Estimates for ideal, clean interfaces

hexagonal Pt2Ge (10-10) covered by cubic Co (111) by ML-estimated r²SCAN+rVV10 → interfacial work of separation 3.7 J/m2
Pm-3m TlBr(110) on P21/m ZrSe3(001) by ML-estimated r²SCAN+rVV10 → interfacial work of separation 0.3 J/m2